crystal; functional; result
TeO2 (101) on tetragonal GeO2 (110); ML-r2SCAN+rVV10 with HSE06 band edges; valence-band offset (TeO2 minus GeO2) 1.3 eV
P-3m1 CaI2(0001) on P4/nmm SrHBr(001); ML-r2SCAN+rVV10 with HSE06 band edges; valence-band offset (CaI2 minus SrHBr) 0.0 eV
YPtSb (110) on cubic CsPbBr3 (110); ML-r2SCAN+rVV10 with HSE06 band edges; valence-band offset (YPtSb minus CsPbBr3) 1.1 eV
AgBr (100) on CdZnTe2 (001) [zincblende (100)]; ML-r2SCAN+rVV10 with HSE06 band edges; valence-band offset (AgBr minus CdZnTe2) -0.7 eV